Estimated by a model fitted to DFT

| formula | theory | remark | work of interfacial separation [J/m²] |
|---|---|---|---|
| Fm-3m LaBi(100) covered by Fm-3m Ir(111) | estimated r²SCAN+rVV10 | - | 2.64 |
| P6$_{3}$/mmc Ti$_{2}$AlC(0001) covered by P6$_{3}$/mcm Y$_{5}$Ge$_{3}$(0001) | estimated r²SCAN+rVV10 | - | 3.27 |
| P42/mnm FeF2(110) on P42/ncm AuBr(001) | estimated r²SCAN+rVV10 | - | 0.24 |
| R-3m Bi$_{2}$Te$_{3}$(0001) covered by Pm-3m RuAl(110) | estimated r²SCAN+rVV10 | this method failed a lab check: work of separation | 1.38 |
| I4/mmm Ba2SnO4(001) on Fd-3m Ge(111) | estimated r²SCAN+rVV10 | - | 0.67 |
| Pm-3m RuAl(100) covered by P6$_{3}$/mmc Ta$_{2}$GaC(0001) | estimated r²SCAN+rVV10 | - | 6.25 |
| P63/mmc Os(10-11) on Fd-3m C(110) | estimated r²SCAN+rVV10 | this method failed a lab check: work of separation | 5.38 |
| P63/mmc Lu(10-11) on F-43m BeSe(110) | estimated r²SCAN+rVV10 | this method failed a lab check: work of separation | 1.44 |